# Predictions of a model fitted to DFT for materials that may not exist

When Sr8Ga3Co2Cu6W (P42/mnm) is calculated with ML-DFT-r2SCAN, the free-carrier plasma frequency is 1.67 eV.

We ran ML-DFT-r2SCAN on ScAu in contact with ZnO(000$\bar{1}$) and found that its specific interfacial energy is -4.10 J m⁻².

We ran ML-DFT-r2SCAN on orthorhombic Ca$_3$Zn$_9$Al$_2$ (Immm, orthorhombic) and found that its modulus of elasticity in shear is 35.3 GPa.

When Ag6CoF12 (R-3) is calculated with ML-DFT-HSE06, the estimated electronic band gap is 0.00 eV.